Estimated by a model fitted to DFT

Compound  Theory  Remark  Work of interfacial separation per unit area [J m⁻²]
W (110) deposited on TaN (101̄1) (ε-TaN type)  estimated r2SCAN+rVV10  this method has passed no lab check, and failed one on pairs that react  4.29